Estimates, from a fitted model

Correction: the ML-estimated electron work function of SiNiPd₄ is 5.0 eV.
Table 1. Selected properties of Nb₃Pt₂. ML-estimated work function: 4.44 eV